Machine-learning estimates:

Au3CaSi4SnY3 (P-6m2) by ML-r2SCAN => formation energy -0.79 eV atom⁻¹
GdHf2N3 (01-11) surface (P-3m1) by ML-r2SCAN => specific surface energy 1.76 J/m2
Sc3LiS (Pnma) by ML-r2SCAN => ρ(300 K) 109 μΩ-cm
melt-quenched amorphous SiO2-PbO-B2O3 (molar ratio 59.9:33.2:7) by ML-r2SCAN+rVV10 (remark: a learned potential made the glass) => formation energy -2.51 eV atom⁻¹
melt-quenched amorphous Se86Si14 by ML-r2SCAN+D3 (remark: a learned potential made the glass) => estimated band gap Eg excluding band-tail states 1.80 eV
P42/mnm TiO2(100) on R-3m RbLaSe2(10-14) by ML-r2SCAN+rVV10 with HSE06 band edges => valence band offset Ev(TiO2) − Ev(RbLaSe2) -2.14 eV
Hf3N4 (hafnium(IV) nitride) (Pnma), (0 0 1)-oriented surface, from the bulk band edges by ML-HSE06 => ionization potential (IP) 5.81 eV
CdFe2Pt (P4/mmm) by ML-r2SCAN => shear modulus μ 53 GPa
AgAu4Cu5 (0 0 1) surface (P-1) by ML-r2SCAN => E_vac − EF 4.74 eV
CrOPo (10-14) surface (R-3m) by ML-r2SCAN => E_ads(O) from r2SCAN 0.37 eV
1L-GeS/Pt(111) interface by ML-r2SCAN+rVV10 with HSE06 band edges (remark: this method failed a lab check) => n-type SBH 1.17 eV
ordered Ti3In0.5Ga0.5 (Pm-3) by ML-HSE06 => estimated bandgap energy 0.00 eV
BaNi2P2 (Cm) by ML-r2SCAN => plasma frequency 3.69 eV
Cu6VZn5 (0 0 1) surface (P2/m) by an ML model of the study of adsorption in HSE06+D4 (starting from r2SCAN's structures) => adsorption energy E_ads of CO calculated using HSE06 with the D4 dispersion correction -0.93 eV
largely disordered Sr3Ir on amorphous HfO2 with 2 O/nm² between them by ML-r2SCAN (remark: a learned potential made the glass) => ideal work of separation with unrelaxed surfaces 2.94 J/m2
melt-quenched amorphous Nb2O5/B2O3-doped P2O5 (9 mol% Nb2O5 and 5 mol% B2O3) by ML-r2SCAN+rVV10 (remark: a learned potential made the glass) => volumetric mass density 2.79 g/cc